* amorphous SiO2/HfO2 with an oxide layer of 50% V and 50% Lu: ML-r²SCAN (remark: a learned potential made the glass; this method failed a lab check; the HfO2 is largely crystalline) ΔVT -0.12 V
* Ag2Mg(CO3)2 (C2/m): ML-r²SCAN effective mass (holes) 2.4 m_e